Estimates from a network trained on simulations for materials that may not exist

ML-r2SCAN gives Li2Hf7Ti3Ni3C5 (#35) a resistivity–mean free path product (ρλ) of 23 ×10⁻¹⁶ Ω m².

ML-r2SCAN gives Sr5Al3 intermetallic (#140) a resistivity–mean free path product (ρλ) of 45 ×10⁻¹⁶ Ω m².

ML-r2SCAN gives YPt3Al9 (R32) a resistivity–mean free path product (ρλ) of 32 ×10⁻¹⁶ Ω m².

ML-r2SCAN+rVV10 predicts that the hafnium titanium sulfide Hf2TiS4 (#12) has a resistivity–mean free path product (ρλ) of 36 ×10⁻¹⁶ Ω m².